# ML estimates for real and hypothetical materials

[ML-r²SCAN] MgNa2SiO4 (Pc): direction-averaged phonon thermal conductivity of the isotopically pure crystal at 300 K from the Boltzmann transport equation with r2SCAN = 7 W m-1 K-1
[ML-r²SCAN] Y7Zr3Sc12Cd2 (Amm2): bulk modulus = 55 GPa
[ML-r²SCAN] Ta (Pm-3n), dilute In solute: E_sol relative to the pure solute element = 0.0 eV
[ML-r²SCAN] Mo (Im-3m), dilute Mn solute: E_sol relative to the pure solute element = 0.2 eV
[ML-r²SCAN+rVV10] amorphous Sn70As17In13 oxide (remark: a learned potential made the glass): dens. = 6.2 g/cm3
[ML-r²SCAN+rVV10] Ba11Ag3GeIr3N5 (Pmm2): plasma frequency ωp = 2.1 eV
[ML-r²SCAN+U] Ni4LiRb3Ge4O16 (P2_1): hole eff. mass = 13 m₀
[ML-r²SCAN+rVV10] Mg3Sc6Hf2Te16 (R3m): hole eff. mass = 0.6 m₀
[ML-r²SCAN+rVV10] film of P6_3/mcm Nb5N6(10-10) on I4/mmm K2UO4(001) (remark: this method failed a lab check): work of separation W_sep = 2.0 J m-2
[ML-HSE06 on a learned potential's paths] Sr2ZrTiO6 (Fm-3m), Sr migration by the interstitial mechanism, charge: 2, path: the easiest: barrier height for migration = 0.9 eV
[ML-HSE06+SOC] junction between Zn0.625Cd0.375S0.5Se0.5 and Ga0.875In0.125P, strained to GaAs0.0625P0.9375 (001) (remark: this method failed a lab check): conduction band offset (In0.125Ga0.875P relative to Zn0.625Cd0.375S0.5Se0.5) = 0.4 eV
[ML-HSE] YScN2 (R-3m): clamped-ion dielectric permittivity ε(∞) = 9
[ML-r²SCAN with HSE06 band edges] CuGaO2 (R-3m), Ni on Cu's site (remark: further charges may be stable): acceptor ionization energy (0/-1) = 2.2 eV
[ML-HSE] Sc2HgBr (Cmcm): estimated energy gap = 0.0 eV
[ML-r²SCAN+rVV10] I4/mmm WSi2(001) on P3121 GaPO4(10-12) (remark: this method failed a lab check): work of separation W_sep = 2.1 J m-2
[ML-r²SCAN] amorphous SiO2–HfO2 dielectric stack incorporating a layer of Te–Sr–O with cation fractions of 75% Te and 25% Sr (remark: a learned potential made the glass; this method failed a lab check; the HfO2 is largely crystalline): threshold-voltage change (ΔVTH) = -0.89 V
[ML-PBEsol+SOC] MgNb3C3 (I4132): bulk resistivity at room temperature = 68 micro-ohm cm
[ML-r²SCAN] NiCo2 (Immm): plasma frequency ωp = 7.1 eV
[ML-r²SCAN+rVV10] ZnSnF4 (P-1): enthalpy of formation = -2.5 eV per atom
[ML-r²SCAN+rVV10] 1L Sb2Te3/Ru(10-10) interface: rigid work of separation = 3.5 J m-2
[ML-r²SCAN+rVV10] PaNaK2Se4 (P2/m): average electron effective mass = 9 m₀
[ML-r²SCAN+rVV10 with HSE06 band edges] Im-3m Mo(111) deposited on P6_3mc AlN(11-20) (remark: this method failed a lab check): electron Schottky barrier = 2.6 eV
[ML-r²SCAN with HSE06 band edges] SrBaSn (Pnma), interstitial Ba (remark: further charges may be stable): (+1/0) thermodynamic transition level above the valence band edge = 0.5 eV
[ML-r²SCAN] gallium nitride (P6_3mc), Re-for-Ga substitution (ReGa) (remark: further charges may be stable): acceptor ionization energy (0/-1) = 3.2 eV